Output of a DFT surrogate

* amorphous Ga0.39As0.36Sb0.06S0.19: an ML model of a learned potential density 4.5 g/cm^3
* amorphous Ge0.09Sb0.21Se0.7: an ML model of a learned potential density 4.7 g/cm^3